Estimates, from a fitted model

# ML-estimated bulk modulus B [GPa]; ML-estimated thermal conductivity [W/(m K)]
Ti3Al0.73Pt0.27C2: 181, 21
YbS₃: 48.9, 2.5
LaFe₂ (P4/nmm): 74, 7.8
NaCd₁₃: 44.8, 45
Sr₀.₅Ca₀.₅B₆: 164, 19
Ir₂Mo₃O₁₂: 45.4, 5.6
Na₀.₁₅Li₈.₈₅O₃N: 67, 4.1
Fe2Mo3S8: 79, 5.0
rubidium strontium fluoride (RbSrF₃): 42.7, 2.4
CeSnAu₂ (Fm3̄m): 90, 12
NiMgSe2: 62, 3.0
magnesium bromate (Mg(BrO₃)₂) (P2₁): 20.6, 2.1
Ca₂AlOsO₆: 175, 4.4
Ca₃Ni₂C₃O₁₁: 102, 3.8
HoAg₄Au: 105, 28
Rh₀.₉₅Ir₀.₀₅As: 171, 9